Compound, Theory, Remark, Work of separation with slabs frozen at the interface geometry [J m⁻²]
Ga3Mg in contact with a-Al2O3, ML-r2SCAN, a learned potential made the glass, 1.35
"crystalline YZrN2 in contact with a-HfO2, interfacial oxygen 7 nm⁻²", ML-r2SCAN, a learned potential made the glass, 3.41